Calculated results with some random noise added

At the approximate HSE06 level, the Ga vacancy and Zn on the Ga sublattice on neighbouring sites in CuAu-I ordered InGaAs2 (P-4m2) (an ordered alloy) (remark: Zn_Ga–v_Ga(-1) can rearrange into a lower defect; Zn_Ga–v_Ga can rearrange into a lower defect; v_Ga can rearrange into a lower defect) shows a binding energy for Zn_Ga(-1) + v_Ga(-1) + h⁺ → Zn_Ga–v_Ga(-1) of 0.36 eV.
At the approximate HSE06 level, Sb occupying one Si site adjacent to the Se_Si substitutional defect in diamond cubic Si (Fd-3m) shows a binding energy for E_F pinned at the valence band's top of -0.44 eV.
According to approximate HSE06, the Hf-on-Zr substitution adjacent to the Si_Zr substitutional defect in monoclinic ZrO2 has a defect-pair binding energy for Hf_Zr(0) + Si_Zr(+1) → Hf_Zr–Si_Zr(+1) of 0.04 eV.
At the approximate HSE06 level, a complex of La at a site normally held by Al and Hf on the Al sublattice at nearest-neighbour separation in alpha-Al2O3 (R-3c) (remark: Hf_Al–La_Al(+3) may not be converged) shows a binding energy (positive if they attract) (Hf_Al(+1) + La_Al(+2) → Hf_Al–La_Al(+3)) of -0.08 eV.
According to approximate HSE06, Y on the Hf sublattice in the first coordination shell of the F-on-O substitution in Hf0.5Zr0.5O2 in hafnia's polar orthorhombic form, with Hf and Zr in alternate (001) planes has a defect-pair binding energy for F_O(+1) + Y_Hf(-1) → F_O–Y_Hf(0) of 0.42 eV.
At the approximate HSE06 level, S substituting for O immediately neighbouring a single Ta atom replacing Hf in m-HfO2 (remark: the host may rearrange around S_O–Ta_Hf(+7); S_O–Ta_Hf(+7) may not be converged; the host may rearrange around S_O(+6); S_O(+6) may not be converged; a level of S_O–Ta_Hf may be missing) shows a fixed-charge binding energy for S_O(+6) + Ta_Hf(+1) → S_O–Ta_Hf(+7) of -1.01 eV.
At the approximate HSE06 level, S at a site normally held by N directly beside one N atom in an interstitial position in 2H-AlN (remark: the host may rearrange around S_N–N_i(+2)) shows a complex binding energy for total charge +2 of -1.44 eV.
At the approximate HSE06 level, a vacancy of O next to interstitial H in InGaZnO4 (P2/m) (an ordered alloy) shows a binding energy of the complex formed via v_O(0) + H_i(+1) → v_O–H_i(+1) of 1.21 eV.